Estimated by a model fitted to DFT

With ML-estimated r2SCAN+rVV10, we obtain for Pnma CoB(001)/P4/mmm TlAlF4(001) (remark: this method failed a lab check: work of separation) a work of separation of 0.6 J/m².

Calculations on I41/amd Mo2N(100) on Pnma LaAsTe(001) with ML-estimated r2SCAN+rVV10 (remark: this method failed a lab check: work of separation) yield a work of separation of 1.85 J/m².